# Neural-network predictions for real and hypothetical materials

1. hexagonal MgZr6Ge6 [P6/mmm]: ML-r²SCAN visible transmittance T_vis at a film thickness of 10 nm 22.8 %
2. triclinic SbHfO4 [P-1], at a temperature of 300 K: ML-r²SCAN median relaxation time τ of the heat carriers 7.7 ps
3. tetragonal Sr5BiTe2 [I4/mcm]: ML-r²SCAN+rVV10 energy of cohesion 3.52 eV per atom
4. monoclinic BaYGaS4 [P21/m]: ML-r²SCAN bandgap (r2SCAN, SOC not included) 1.99 eV
5. rhombohedral ErCu4Au [R3m]: ML-r²SCAN intensity reflection coefficient at 550 nm 52.0 %
6. orthorhombic Ca3TiN3 [Cmcm]: ML-HSE estimated SOC-corrected band gap 1.16 eV
7. In2AlF9 [P321]: ML-r²SCAN electron polaron binding energy E_p 203 meV
8. Mg3Ni4Bi [P4/mmm]: ML-r²SCAN Θ_D 314 K